Properties predicted by machine learning for real and hypothetical materials.

| Crystal | Space group | Theory | Electronic polarisability [Å³ per formula unit] |
|---|---|---|---|
| Mg₃Pu₄La₂Sr₃O₁₈ | P1̄ | ML-r²SCAN+U and HSE06 | 44.6 |